Estimates from a network trained on simulations for materials that may not exist:

ML-RPBE run on monoclinic VCr4Ge3S(20-1) (C2/m) finished: adsorption energy of C by RPBE = 2.16 eV
ML-r2SCAN+rVV10 with HSE06 band edges run on rhombohedral ordered Hg0.5Cd0.5Te0.5Se0.5 (R3m), vanadium at the cadmium position (remark: further charges may be stable) finished: transition level above valence band (+1/0) = 0.26 eV
ML-r²SCAN run on Ta3Tl6Ge (P4/m), (210) surface finished: work function = 3.95 eV
ML-HSE06 with spin–orbit coupling run on In0.125Al0.875As0.4375P0.5625/GaSb0.375As0.625 heterojunction (substrate: Al0.625Ga0.375As(001)) (remark: this method failed a lab check) finished: hole barrier from the first layer into the second = -1.26 eV
ML-r2SCAN+D3 run on a-TiGeSe (atomic ratio Ti:Ge:Se = 15:21:64) (remark: a learned potential made the glass) finished: predicted gap without tail states = 1.54 eV
ML-HSE06 with spin–orbit coupling run on Al0.9375Ga0.0625As0.875P0.125/Ga0.5625Al0.4375As heterojunction (substrate: GaAs(001)) (remark: this method failed a lab check) finished: hole barrier from the first layer into the second = -0.35 eV
ML-HSE06 with spin–orbit coupling run on Si0.125Ge0.75Sn0.125/Si0.75Ge0.25 on Si0.15625Ge0.84375(001) (remark: this method failed a lab check) finished: electron barrier from the first layer into the second = -0.53 eV
ML-r2SCAN+rVV10 run on amorphous Ta57Sc43 oxide (remark: a learned potential made the glass) finished: Young's modulus = 111 GPa
ML-r²SCAN run on a-Al19.4Si16.1Ge1.1O63.4 (remark: a learned potential made the glass) finished: static dielectric constant = 6.01
ML-r2SCAN+rVV10 run on In (P4132), (100) surface finished: work function = 4.05 eV
ML-r2SCAN+rVV10 with HSE06 band edges run on Fm-3m NiO(100) on P3121 GeO2(01-11), fit 2 finished: valence offset (film less substrate) = 1.91 eV
ML-HSE06 run on triclinic Sr2AgAsO6(010) (P-1), from the bulk band edges finished: ionization potential = 6.89 eV